orthorhombic Sn$_{9}$Ag$_{3}$Co$_{3}$Cr$_{3}$Li [Cmmm] by ML-DFT-r2SCAN -> modulus of elasticity 108 GPa
cubic Mo$_{6}$CuIn [Fm$\bar{3}$m] by ML-DFT-r2SCAN -> modulus of elasticity 250 GPa
monoclinic Al$_{2}$Ga$_{2}$SeS$_{3}$ [C2] by ML-DFT-r2SCAN -> modulus of elasticity 58 GPa
trigonal Ni$_{4}$Co$_{3}$LiH$_{2}$ [P$\bar{3}$m1] by ML-DFT-r2SCAN -> modulus of elasticity 214 GPa
CsRbAl2Te4 [P4/mcc] by ML-DFT-r2SCAN -> modulus of elasticity 26.6 GPa
monoclinic Sc$_{5}$MgN$_{6}$ [C2/m] by ML-DFT-r2SCAN -> modulus of elasticity 337 GPa
Sc2GeS [P63/mmc] by ML-r²SCAN+rVV10 -> modulus of elasticity 141 GPa
tetragonal Pd$_{9}$Mn$_{2}$Ca [P4/mmm] by ML-DFT-r2SCAN -> modulus of elasticity 123 GPa
tetragonal PIr$_{2}$Al$_{9}$ [I4$_{1}$/amd] by ML-DFT-r2SCAN -> modulus of elasticity 164 GPa
monoclinic InPdK [P2$_{1}$/c] by ML-r²SCAN+rVV10 -> modulus of elasticity 27.3 GPa
monoclinic TaSnO$_{4}$ [C2] by ML-DFT-r2SCAN -> modulus of elasticity 180 GPa
monoclinic V$_{3}$As$_{2}$O$_{9}$ [P2$_{1}$] by ML-DFT-r2SCAN -> modulus of elasticity 81 GPa
tetragonal Ga$_{4}$Zn$_{3}$Sr$_{2}$Ge [P$\bar{4}$m2] by ML-DFT-r2SCAN -> modulus of elasticity 83 GPa
Mg2TiSnO6 [P1] by ML-DFT-r2SCAN -> modulus of elasticity 241 GPa
tetragonal MgCa$_{3}$O$_{4}$ [P4/mmm] by ML-r²SCAN+rVV10 -> modulus of elasticity 220 GPa
K3YZr2In10C7 [P4/mmm] by ML-DFT-r2SCAN -> modulus of elasticity 75 GPa
orthorhombic CoVNa$_{3}$SbSe$_{5}$ [Pnma] by ML-r²SCAN+rVV10 -> modulus of elasticity 39.7 GPa
monoclinic Ti$_{8}$Zr$_{2}$MgN$_{4}$ [P2$_{1}$/m] by ML-DFT-r2SCAN -> modulus of elasticity 197 GPa
orthorhombic Sc$_{9}$Si$_{6}$B$_{15}$C$_{2}$ [Pban] by ML-DFT-r2SCAN -> modulus of elasticity 330 GPa
AgMgInS3 [Cm] by ML-r²SCAN+rVV10 -> modulus of elasticity 43.3 GPa
YCd3B2SbPb2O12 [P-1] by ML-DFT-r2SCAN -> modulus of elasticity 101 GPa
Ca16SnHf7O32 [Cm] by ML-DFT-r2SCAN -> modulus of elasticity 172 GPa
tetragonal ZnInMnCrTi$_{4}$ [P4/mmm] by ML-DFT-r2SCAN -> modulus of elasticity 153 GPa
monoclinic Sn$_{4}$CuHf$_{4}$ [C2/m] by ML-DFT-r2SCAN -> modulus of elasticity 143 GPa